{"compound": "Bi-II", "system": "isolated Te impurity", "method": "ML-r2SCAN+rVV10", "impurity solution energy relative to its pure element [eV]": -0.19}